| Formula | Theory | Remark | Separation work [J/m^2] |
|---|---|---|---|
| P6/mmm HfB2(0001) on P63/mmc Ru(0001), fit 2 | ML-r2SCAN+rVV10 | this method failed a lab check | 5.88 |
| cubic GeTe (100) deposited on orthorhombic LaLuO$_3$ (100) | ML-r2SCAN+rVV10 | this method failed a lab check | 0.88 |
| hexagonal close-packed Lu (10-10) deposited on tetragonal Ba$_2$OTe (001) | ML-r2SCAN+rVV10 | this method failed a lab check | 0.70 |
| cubic TaIr$_3$ (100) deposited on hexagonal MoS$_2$ (0001) | ML-r2SCAN+rVV10 | this method failed a lab check | 1.91 |